Estimated by a model fitted to DFT

## FeB-type TiB(001) on top of cubic ZnTe(110)
ML-predicted r²SCAN+rVV10 results
remark: this method failed a lab check: work of separation
work of separation (WoS): 2.06 J m-2

## OsB₂(210)–Nb(110) interface
ML-predicted r²SCAN+rVV10 results
remark: this method has passed no lab check, and failed one on pairs that react
interfacial cleavage energy: 4.56 J m-2

## hexagonal PdTe(0001) on top of rhombohedral KLaO₂(101̄4)
ML-predicted r²SCAN+rVV10 results
remark: this method failed a lab check: work of separation
work of separation (WoS): 0.89 J m-2

## I-42m Cu2ZnSiTe4(001) on I-42d MgSiAs2(001)
ML-predicted r²SCAN+rVV10 results
work of separation (WoS): 0.79 J m-2

## orthorhombic ScAlO₃(110) on top of hexagonal MoSe₂(0001)
ML-predicted r²SCAN+rVV10 results
work of separation (WoS): 0.34 J m-2

## R-3 La4Ti3O12(10-14) on Pmc21 AlInN2(100) [wurtzite (11-20)]
ML-predicted r²SCAN+rVV10 results
work of separation (WoS): 2.15 J m-2

## orthorhombic Pd₇Se₄(010) on top of cubic BeSe(110)
ML-predicted r²SCAN+rVV10 results
remark: this method failed a lab check: work of separation
work of separation (WoS): 1.01 J m-2

## tetragonal PaAs₂(001) on top of tetragonal Ca₄As₂O(001)
ML-predicted r²SCAN+rVV10 results
remark: this method failed a lab check: work of separation
work of separation (WoS): 0.64 J m-2

## face-centered cubic Pt(100) on top of orthorhombic Bi₂MoO₆(110)
ML-predicted r²SCAN+rVV10 results
remark: this method failed a lab check: work of separation
work of separation (WoS): 1.2 J m-2

## Co(0001) on Si-ended V3Si(111) (A15 structure)
ML-predicted r²SCAN+rVV10 results
remark: this method has passed no lab check, and failed one on pairs that react
interfacial cleavage energy: 4.29 J m-2

## cubic HoTl(100) on top of tetragonal Sr₂ZnN₂(001)
ML-predicted r²SCAN+rVV10 results
remark: this method failed a lab check: work of separation
work of separation (WoS): 2.22 J m-2

## CsCl-type YbPd(110) on top of monoclinic MgV₂O₆(001)
ML-predicted r²SCAN+rVV10 results
remark: this method failed a lab check: work of separation
work of separation (WoS): 2.02 J m-2

## trigonal MgI₂(0001) on top of cubic YN(100)
ML-predicted r²SCAN+rVV10 results
work of separation (WoS): 0.31 J m-2

## cubic RhSi(100) on top of chalcopyrite AgAlTe₂(101)
ML-predicted r²SCAN+rVV10 results
remark: this method failed a lab check: work of separation
work of separation (WoS): 1.06 J m-2

## MgCu2-type HfMo₂(111) on top of monoclinic InTaO₄(010)
ML-predicted r²SCAN+rVV10 results
remark: this method failed a lab check: work of separation
work of separation (WoS): 3.02 J m-2

## Cu3Au-type VIr₃(100) on top of cubic C(100)
ML-predicted r²SCAN+rVV10 results
remark: this method failed a lab check: work of separation
work of separation (WoS): 6.79 J m-2

## orthorhombic Ru₄Si₃(001) on top of CuAu-I-type MnPt(001)
ML-predicted r²SCAN+rVV10 results
work of separation (WoS): 3.86 J m-2

## CsCl-type TbMg(100) on top of hexagonal VB₂(101̄2)
ML-predicted r²SCAN+rVV10 results
work of separation (WoS): 3.6 J m-2

## orthorhombic BaPdS₂(010) on top of orthorhombic SrZnO₂(001)
ML-predicted r²SCAN+rVV10 results
work of separation (WoS): 1.21 J m-2

## orthorhombic PtGe(001) on top of orthorhombic CaCl₂(010)
ML-predicted r²SCAN+rVV10 results
remark: this method failed a lab check: work of separation
work of separation (WoS): 0.34 J m-2

## Li₃PO₄(010)–La(001) interface
ML-predicted r²SCAN+rVV10 results
remark: this method failed a lab check: a work of adhesion's change between two substrates
interfacial cleavage energy: 0.6 J m-2

## cubic ZrC(100) on top of Fe2P-type Pd₂Si(101̄0)
ML-predicted r²SCAN+rVV10 results
work of separation (WoS): 3.18 J m-2

## monoclinic Ga₄GeO₈(201̄) on top of cubic ZnS(100)
ML-predicted r²SCAN+rVV10 results
work of separation (WoS): 0.52 J m-2

## R-3 SbI3(0001) on P4/nmm SrTiN2(001)
ML-predicted r²SCAN+rVV10 results
work of separation (WoS): 0.53 J m-2